Machine-learning estimates, not calculations

crystal & symmetry & system & method & result \\
\hline
bixbyite Sc2O3 & - & one Mg atom in place of a host Sc atom and an interstitial K atom side by side & ML-HSE06 & reaction energy gain for Mg_Sc(-1) + K_i(+1) → Mg_Sc–K_i(0) 0.63 eV \\
HfO$_{2}$ (hafnium(IV) oxide) & No. 29 & Ni in an interstitial position neighboring vanadium in an interstitial position & ML-predicted DFT-HSE06 & binding energy (positive if they attract) (Ni_i(0) + vanadium_i(0) → Ni_i–vanadium_i(0)) 0.53 eV \\
anatase TiO2 & I41/amd & nearest-neighbor pair of a K atom at an interstitial site and Br in place of one O atom & ML-HSE06 & pair binding energy (Br_O(+1) + K_i(+1) → Br_O–K_i(+2)) -0.1 eV \\
bulk 2H-MoS2 & - & nearest-neighbour configuration of one Cu atom in an interstitial position and interstitial C & surrogate HSE06 & binding energy for C_i(-1) + Cu_i(0) → C_i–Cu_i(-1) 1.43 eV \\
h-BN & - & W dopant on a B site neighboring an interstitial vanadium atom & estimated hybrid DFT (HSE06) & binding energy for W_B⁰ + vanadiumᵢ⁰ -> (W_B-vanadiumᵢ)⁰ (isolated defects minus complex) 2.85 eV \\
zinc-blende GaSb & F-43m & nearest-neighbor pair of a Sr_Ga substitution and N at a Sb site & ML-estimated HSE06 & binding energy evaluated at mid-gap 0.98 eV \\
InGaZnO4 & P2/m & nearest-neighbour configuration of the Ga_Zn substitutional defect and substitutional Fe on the Ga site, an ordered alloy & ML-estimated HSE06 & fixed-charge binding energy for Fe_Ga(0) + Ga_Zn(+1) → Fe_Ga–Ga_Zn(+1) 0.06 eV \\
hexagonal La2O3 & - & lithium atom at an interstitial site beside hafnium replacing a lanthanum atom & ML-HSE06 & pair binding energy (Hf_La(-1) + Li_i(+1) → Hf_La–Li_i(0)) 0.49 eV \\
zinc-blende GaAs & - & substitutional O on the As site and an extra Fe atom between lattice sites on neighbouring sites & surrogate HSE06 & binding energy for all-neutral constituents 0.81 eV \\
wurtzite GaN & - & Y on Ga's site next to interstitial K & ML-predicted HSE06 & binding energy of the complex formed via Y_Ga(0) + K_i(+1) → Y_Ga–K_i(+1) 0.11 eV \\
HfZrO4 & Pc & Fe on the Hf site paired with Si on the Hf site, an ordered alloy & estimated HSE06 & binding energy with pair and constituents neutral 0.41 eV \\
beta-Ga2O3 & C2/m & complex of substitutional C on the Ga sublattice and Si substituting for Ga & surrogate HSE06 & pair binding energy (C_Ga(+1) + Si_Ga(+1) → C_Ga–Si_Ga(+2)) 0.09 eV \\
α-quartz SiO2 & - & complex of gallium at a silicon site and rhenium on the silicon site & ML-estimated HSE06 & binding energy (positive if they attract) (between neutral defects) 4.08 eV \\
zinc-blende AlAs & - & La_Al-Zr_Al complex & ML-HSE06 & binding energy of the neutral pair 0.1 eV \\
wurtzite ZnO & P63mc & interstitial Zn beside a V_O vacancy & ML-predicted HSE06 & E_B (neutral) 0.85 eV \\
4H-SiC & - & Pd_C-V_Si complex & ML-predicted HSE06 & binding energy (Fermi level at the valence band's top) 5.36 eV \\
wurtzite AlN & - & Ca on Al's site next to Lu on Al's site & surrogate HSE06 & stabilization energy of the pair in Ca_Al(0) + Lu_Al(0) → Ca_Al–Lu_Al(0) 0 eV \\
silicon & - & single Be interstitial with the Te-on-Si substitution as its nearest neighbour & surrogate HSE06 & defect-pair binding energy for Te_Si(+2) + Be_i(0) → Te_Si–Be_i(+2) 0.81 eV \\
zinc-blende ZnSe & - & In on Zn's site next to interstitial Be & estimated HSE06 & charge-conserving binding energy for In_Zn(+1) + Be_i(0) → In_Zn–Be_i(+1) 0.24 eV \\
zircon, ZrSiO4 & - & Ni_i interstitial beside substitutional As on the O sublattice & ML-estimated HSE06 & binding energy (positive if they attract) (As_O(+3) + Ni_i(+2) → As_O–Ni_i(+5)) -1.01 eV \\
θ-Al2O3 & - & nearest-neighbour configuration of Re occupying one Al site and the N-on-O substitution & ML-HSE06 & binding energy (positive if they attract) (N_O(0) + Re_Al(+2) → N_O–Re_Al(+2)) 0.36 eV \\
rutile GeO2 & - & 1NN complex of a single Fe interstitial with a single Ga atom replacing O & estimated HSE06 & binding energy (attraction positive) for Ga_O(-1) + Fe_i(0) → Ga_O–Fe_i(-1) 1.12 eV \\
α-SnO & P4/nmm & P_Sn substitution beside nitrogen substituting for oxygen & ML-HSE06 & binding energy at E_F = mid-gap 0.6 eV \\
monoclinic ZrO2 & - & Zr at an interstitial site in the first coordination shell of the Ti-on-Zr substitution & ML-HSE06 & binding energy of the -1 complex 1.07 eV \\